Machine-learning estimates for real and hypothetical materials.

1. ScAlN$_2$(010) [wurtzite (10-10)]/OsSb$_2$(110) interface: ML-r2SCAN+rVV10 (remark: this method failed a lab check) work of separation 1.4 J m⁻²